Estimates from a network trained on simulations for real and hypothetical materials.

[ML-r2SCAN meta-GGA] Sr2Hf3S8 (space group C2/m, monoclinic): birefringence magnitude = 0.297